Compound	Symmetry	Case	Theory	Remark	Result
Cu4GeP8	I4_1/a	neutral Cu vacancy defect (v_{Cu}), Cu-rich regime	ML-DFT (r2SCAN)	-	formation energy 1.09 eV
SnGeP2	Ima2	-	ML-HSE06 with spin-orbit coupling	-	predicted band gap 0.00 eV
K6Si2SnS12	P-1	-	ML-DFT (r2SCAN)	-	shear modulus 8.7 GPa
Zr2MgPtAu intermetallic	P4/nmm	-	ML-DFT (r2SCAN)	-	predicted band gap 0.00 eV
Na2Ba(SO4)2	I41/acd	-	ML-hybrid DFT (HSE06)	-	predicted band gap 7.42 eV
PbZrO3/SrGe0.75Zr0.25O3 interface, coherently strained to (001)-oriented KTaO3	-	-	an ML model of a dielectric-dependent hybrid with spin–orbit coupling	this method failed a lab check	hole barrier from the first layer into the second 0.85 eV
ScRu2Sn2 intermetallic	I4/mmm	-	ML-r2SCAN, from the Fermi surface	-	mean plasma frequency 3.87 eV
1L-ZrSe2 on a PtTe2 electrode	-	-	ML-r2SCAN+rVV10	-	unrelaxed work of separation 0.28 J/m²
amorphous Sc0.5Si0.5O1.07N0.46 on InAs	-	-	ML-r2SCAN with hybrid band edges	a learned potential made the glass; this method failed a lab check	electron barrier 3.53 eV
V2C on AlGaN2(10-10)	-	-	ML-DFT (r2SCAN)	-	interface energy 1.83 J/m²
59.2SiO2-29.1GeO2-11.7B2O3 glass (mol%)	-	-	ML-r2SCAN+rVV10	a learned potential made the glass	density 2.55 g/cm³
cubic PbTe(100)/monoclinic As2Se3(010) stack	-	-	ML-r2SCAN+rVV10	this method failed a lab check	work of separation 0.34 J/m²